| formula | space group | method | estimated energy band gap [eV] |
|---|---|---|---|
| Ca5 Ga3 N2 Sr2 | Cmmm | ML-DFT-HSE06 | 0.00 |